Surrogate-model predictions

ML-r2SCAN gives interstitially diffusing W in the +6 charge state in In2O3 (space group Ia-3) (bixbyite) a diffusion barrier of 1.77 eV.